Estimates, from a fitted model

- Tb6SiO11: ML-estimated highest Γ-point phonon frequency ~ 28 THz
- Mg2As0.76P1.24O7: ML-estimated highest Γ-point phonon frequency ~ 35 THz
- MgV10SbO21: ML-estimated highest Γ-point phonon frequency ~ 26 THz
- K2NiN2: ML-estimated highest Γ-point phonon frequency ~ 36 THz
- ErLuO3: ML-estimated highest Γ-point phonon frequency ~ 19 THz